Estimated by a model fitted to DFT

formula, method, remark, ideal work of separation [J/m²]
interface between K(110) and ζ-Fe2N-structured V2C(110), estimated r²SCAN+rVV10, "this method has passed no lab check, and failed one on pairs that react", 1.02
C2/m NbAs2(10-1) on P63/mmc TaS2(0001), estimated r²SCAN+rVV10, -, 0.53